Approximate values: calculated results with some random noise added.

Property: Ev(Si0.5Ge0.5) - Ev(Ge); system: the heterojunction formed by Si0.5Ge0.5 on (001)-oriented Ge (remark: the alloy is an ordered stand-in); approximate HSE06 hybrid DFT value: about -0.2 eV.
For the vacancy-Se pair (Vac(As)–Se(As)) in zinc-blende GaAs (F-43m, No. 216) (remark: the host may rearrange around Se_As–v_As(0); Se_As–v_As can rearrange into a lower defect), the transition level ε(+2/0) measured from the VBM at the approximate HSE06 hybrid DFT level of theory is about 0.92 eV.
For Fe migration by the interstitial mechanism in MgO (Fm-3m, rock-salt, charge +2, unpaired electrons: 4), approximate HSE06 hybrid DFT gives the migration barrier in all three dimensions as 0.6 eV.
Our approximate HSE06 hybrid DFT estimate of the transition level ε(+2/0) measured down from the CBM for the H-H pair (H(i)–H(i)) in baddeleyite-type HfO2 is 2.09 eV.
For the C-B pair (C(Ge)–B(Ge)) in diamond-cubic Ge, the lowest energy found at a separation of 4.01 Å relative to the nearest-neighbor pair (charge state -1) expected from approximate r2SCAN meta-GGA is about -0.18 eV.
Note that the approximate r2SCAN meta-GGA activation energy of diffusion for Vac(Ir)-mediated Si(Ir) diffusion in Ir (Fm-3m, No. 225, fcc) is 2.65 eV.
For a system consisting of Ni migration by the interstitial mechanism in HfO2 (Pca21, polar orthorhombic, charge 0), the approximate HSE06 hybrid DFT migration energy (Em) parallel to [0 0 1] is about 0.9 eV.
For Vac(Ti)-mediated Mo(Ti) diffusion in Ti (P63/mmc, No. 194, hcp), approximate r2SCAN meta-GGA gives the activation energy of diffusion as 2.77 eV.
According to approximate r²SCAN+rVV10 with HSE06 band edges, the Ev(NdSe2) - Ev(CdSe) for P21/c NdSe2(100) on F-43m CdSe(110) (remark: 4f levels left out) equals about 0.71 eV.
Based on approximate r2SCAN meta-GGA, the highest transition state energy for dopant hopping for vacancy-mediated vanadium diffusion on the Rh sublattice in Rh (Fm-3m, No. 225, fcc) is estimated at 1.56 eV.
